CaCu4HgS8Sn2 (P-1), 300 K / ML-r²SCAN / lattice thermal conductivity: 0.9 W/(m K)
aluminum gallium silver telluride (AlGaAgTe3) (C2/m), 300 K / ML-r2SCAN+rVV10 / lattice thermal conductivity: 1.5 W/(m K)
CdCu2GeNa2O2 (C2), 300 K / ML-r²SCAN / lattice thermal conductivity: 1.8 W/(m K)
Ca7Cl2H12 (Pmn21), 300 K / ML-r2SCAN+rVV10 / lattice thermal conductivity: 6 W/(m K)
BiCl2 (Pbca), at 300 K / ML-r²SCAN / lattice thermal conductivity: 0.6 W/(m K)
magnesium copper iron oxide (Mg14CuFeO16) (Pmmm), 300 K / ML-r2SCAN+U / lattice thermal conductivity: 16 W/(m K)
mercury bromide (HgBr2) (Pbca), 300 K / ML-r²SCAN / lattice thermal conductivity: 0.4 W/(m K)
ordered Mg0.5Hg0.5Te (P3m1), 300 K / ML-r²SCAN / lattice thermal conductivity: 1.4 W/(m K)
rubidium sodium cadmium phosphide (RbNaCd2P2) (P-3m1), 300 K / ML-r2SCAN+rVV10 / lattice thermal conductivity: 2.1 W/(m K)
Cs2IrS2SbSe2 (P213), 300 K / ML-r²SCAN / lattice thermal conductivity: 0.7 W/(m K)
thallium lanthanum sulfide (TlLaS2) (P63/mmc), 300 K / ML-r²SCAN / lattice thermal conductivity: 1.3 W/(m K)
magnesium zinc tin arsenide (MgZnSn2As4) (I-4), 300 K / ML-r2SCAN+rVV10 / lattice thermal conductivity: 12 W/(m K)
BaCu4Mg3O16Se2 (R-3), 300 K / ML-r2SCAN+U / lattice thermal conductivity: 5 W/(m K)
Al3TeS2 (P21/m), at 300 K / ML-r2SCAN+rVV10 / lattice thermal conductivity: 7 W/(m K)
calcium lead oxide (CaPbO3) (Pnma), 300 K / ML-r²SCAN / lattice thermal conductivity: 2.8 W/(m K)
IO9SmV2 (P-1), 300 K / ML-r²SCAN / lattice thermal conductivity: 2.1 W/(m K)
Mg2CdZnO4 (I-42m), at 300 K / ML-r²SCAN / lattice thermal conductivity: 22 W/(m K)
indium chromium selenide (InCrSe3) (Pnma), 300 K / ML-r²SCAN / lattice thermal conductivity: 6 W/(m K)
Ba2O6SbY (R-3), 300 K / ML-r²SCAN / lattice thermal conductivity: 2.1 W/(m K)
BaGeSe2 (P21/c), 300 K / ML-r2SCAN+rVV10 / lattice thermal conductivity: 1.0 W/(m K)
Au2HfO12SiTe2 (C2/c), 300 K / ML-r²SCAN / lattice thermal conductivity: 7 W/(m K)
RbBiCr2O8 (Pnna), at 300 K / ML-r²SCAN / lattice thermal conductivity: 0.7 W/(m K)
MgO5Te2 (P21/c), 300 K / ML-r²SCAN / lattice thermal conductivity: 2.9 W/(m K)
zinc calcium sulfide (ZnCaS2) (R-3m), 300 K / ML-r2SCAN+rVV10 / lattice thermal conductivity: 2.5 W/(m K)
Lu3Bi2B3O12 (P21/c), at 300 K / ML-r²SCAN / lattice thermal conductivity: 2.4 W/(m K)
ordered Mg0.5Zn0.5S (P-4m2), 300 K / ML-r²SCAN / lattice thermal conductivity: 18 W/(m K)
cadmium manganese chromium sulfide (CdMnCr4S8) (F-43m), 300 K / ML-r²SCAN / lattice thermal conductivity: 13 W/(m K)
Ba2Fe2MnS9Sr4 (P-1), 300 K / ML-r2SCAN+rVV10 / lattice thermal conductivity: 1.5 W/(m K)
BCl6CuK (P21/c), 300 K / ML-r²SCAN / lattice thermal conductivity: 0.4 W/(m K)
actinium iron molybdenum oxide (Ac3Fe8MoO21) (Pbam), 300 K / ML-r2SCAN+U / lattice thermal conductivity: 3.3 W/(m K)
bismuth cobalt manganese oxide (Bi2CoMnO6) (C2/c), 300 K / ML-r2SCAN+U / lattice thermal conductivity: 2.4 W/(m K)
Al5Ba5PSb7 (P-3), 300 K / ML-r2SCAN+rVV10 / lattice thermal conductivity: 1.5 W/(m K)